Values estimated by a neural network for possibly hypothetical materials (not simulated directly).

Calculations on O vacancy in Ga4CO4 (space group Cmc21) with ML-DD-RSH-CAM (remark: further charges may be stable) yield an E(+1/0) - E_VBM of 2.64 eV.
With ML-r2SCAN, we obtain for monoclinic Sr2Tm9Re2O12F15 (space group Cc, #9) a mh of 14.8 m₀.